{"compound": "PrLa₃S₆", "space_group": "P2₁/m, No. 11", "system": "(001) facet, from the bulk band edges", "method": "ML-r²SCAN", "remark": "4f levels left out", "ionization energy [eV]": 5.05}
{"compound": "PtTe (0001) on Bi₂OS₂ (001)", "method": "ML-r2SCAN+rVV10 with HSE06 band edges", "remark": "this method failed a lab check", "n-type SBH [eV]": 0.13}
{"compound": "calcium iodate (Ca(IO₃)₂)", "space_group": "P2₁, No. 4", "method": "ML-r2SCAN+rVV10", "bulk modulus K [GPa]": 32.6}
{"compound": "CsTa₃O₆(SeO₃)₂", "space_group": "P-3m1, No. 164", "system": "Hf_Ta, in the growth regime where the defect forms most readily", "method": "ML-r2SCAN with HSE06 band edges", "remark": "further charges may be stable", "defect formation energy at mid-gap [eV]": 0.17}
{"compound": "Ca₇Nb₆Co₇B₇C", "space_group": "R3m, No. 160", "method": "ML-GGA-PBEsol", "electron-phonon resistivity at 300 K [μΩ·cm]": 67}
{"compound": "Ce₃Sn₅", "space_group": "Cmcm, No. 63", "method": "ML-r²SCAN", "enthalpy of formation [eV atom⁻¹]": -0.70}
{"compound": "Zr₁₉.₈Hf₉.₄Mg₈.₂O₅₄.₄N₈.₁ glass", "method": "ML-r2SCAN+rVV10", "remark": "a learned potential made the glass", "density (d) [g/cm3]": 6.25}
{"compound": "BaZnTi₂As₄", "space_group": "I-4, No. 82", "system": "Mg_Ti", "method": "ML-HSE", "remark": "further charges may be stable", "(0/−1) CTL above the VBM [eV]": 0.13}